Machine-learning estimates, not calculations

We ran estimated r2SCAN+rVV10 on fluorite-type NiSi<sub>2</sub>(110)/orthorhombic HfSi(001) and found that its work of separation is 2.21 J/m².